Estimates, from a fitted model

# ML-estimated band-gap energy [eV]
NiBi2O4 2.48
Na5Ga2SiAs5 1.42
RbSb2S4 1.95
K4SrGe3O9 4.61
La1.95Bi0.05MnNiO6 1.38
Ba5Mn2Nb2O14 1.94
C2/m CaErAgS3 2.72
Ge2Lu2Te4Se 0.66
Pb0.83Sr0.17Se 0.65
CsTbSe2 2.93
KCdInSb2 0.43
SrGa2Se4 2.93
K3N0.96C0.04 1.21
BaGdPS2 1.73
CuAl0.62In0.38Te2 1.55
Cd0.8Mn0.2Bi4Pb2S9 0.98
Ta3N4.75C0.25 1.70
Tl2Hg7As4O6 1.69
Hg3Bi2(SeCl4)2 3.09
KScTe2 1.67
Cs2Pd0.99Pt0.01C2 2.81
Rb3Lu(AsO4)2 5.26
Cr0.9Ga1.1O3 3.25
KInSi3S8 3.28